Estimates, from a fitted model

For each compound: ML-estimated atomic volume [Å³ per atom]; ML-estimated bulk modulus [GPa]
K2Au2SeCl12 is 27.3 12.9
NaAg4P2 (R-3m, rhombohedral) is 19.37 52
AlH2SeIO7 is 12.13 34.2
La2SiMoO8 is 13.61 110
SrCaLaFeO6 is 12.96 124
CsGdHgO3 is 19.65 60
V2Fe2BaO8F2 is 13.56 70
HoC2Sn2 is 17.94 90